Machine-learning estimates for possibly hypothetical materials (not calculations).

We ran ML-HSE06 hybrid DFT on U5Cr2Te2 [I41/amd] and found that its predicted E_gap is 0.00 eV.

When B3Hf2Ni [Fmmm, #69] is calculated with ML-r2SCAN meta-GGA, the formation energy is -0.88 eV per atom.

We ran ML-r2SCAN meta-GGA on Ba2IrNa2O12Sr2Ta [P-4, #81] and found that its predicted E_gap is 0.57 eV.

We ran ML-HSE06 hybrid DFT on non-crystalline La0.56Si0.44O0.951N0.512 (remark: a learned potential made the glass) and found that its predicted energy gap including band tails is 3.96 eV.

We ran ML-r2SCAN meta-GGA on Al5ScY4 [P4/mmm, #123] and found that its bare plasma frequency ω_pl is 3.30 eV.

When SrMg7Zn4O12 [P3m1] is calculated with ML-r2SCAN meta-GGA, the electron effective mass m* is 0.36 m0.

When a missing oxygen atom (VO) in CdGaLiMgO4 [P2/m, #10] is calculated with ML-r2SCAN with HSE06 band edges (remark: further charges may be stable), the (+1/0) defect level above the top of the valence band is 2.46 eV.

We ran ML-r2SCAN meta-GGA on amorphous Si41Ta30Ti29 oxide (remark: a learned potential made the glass) and found that its static dielectric constant is 10.9.

When the (112) surface of Zr2TaNb6Pb [P4/nmm] is calculated with ML-r2SCAN meta-GGA, the specific surface energy is 1.87 J/m².

When the CuScS2(11-20) (P3m1)/Ga2Te5(121) (I4/m) heterointerface is calculated with ML-r2SCAN+rVV10 with HSE06 band edges, the band offset VBM(CuScS2) − VBM(Ga2Te5) is 0.06 eV.

We ran ML-r2SCAN+rVV10 on amorphous Al72La19Hf9 oxynitride with 26% N (remark: a learned potential made the glass) and found that its formation energy relative to the pure elements is -2.84 eV per atom.

We ran ML-r2SCAN+rVV10 on Br6Cl3Fr4I3Tl2 [P-1, #2] and found that its predicted E_gap is 1.40 eV.